ML-r²SCAN gives triclinic Hf4Ni2Pt2Au [P1] an imaginary dielectric function ε_2 (interband only) at 0.75 eV of 49.4.
ML-r²SCAN predicts that monoclinic BaMg3In2 [C2/m] has an imaginary dielectric function ε_2 (interband only) at 0.75 eV of 38.1.